Estimates, from a fitted model

compound | ML-estimated highest optical phonon frequency [cm-1]
Sn0.07Ge0.93, 293
HgTe2H10O2, 3149
NiC2, 1065
C2MnSO6, 1683
K0.98Ba0.02FeMn0.02Mg0.01S1.98, 409
Cs0.9K0.1Tl0.9Cl3 (Fm-3m), 278
In3SbP1.8Ge0.2, 321
CoAg3, 207
Mg1.7Fe0.3SiO4, 995
Na3SO4Re, 931
AgBi(PbSe3)2, 196
LiCdGe2O6, 857
Ni3K2Se4, 281
Ba3.4Sm0.6Bi3, 136
NbAsH5NS6, 2116
Ho2Fe6Au6O21, 664